{"formula": "MnMg6In6", "sg": "P6/mmm", "xc": "ML-r²SCAN", "plasma frequency [eV]": 5.25}
{"formula": "Co2RhAl8", "sg": "Immm", "xc": "ML-r²SCAN", "plasma frequency [eV]": 3.50}